Estimated by a model fitted to DFT

monoclinic HfO2 (P2_1/c), (Hf_i + Al_Hf) complex
functional: ML-predicted HSE06
remark: shallow levels aren't counted
transition level below conduction band (+1/0): 0.77 eV